1. C12H14I4N4O2Pt (P-1, #2): ML-r²SCAN+rVV10 cell volume per atom 13 Å³ per atom
2. AgF6SrTl (Cmcm, #63): ML-r²SCAN cell volume per atom 16 Å³ per atom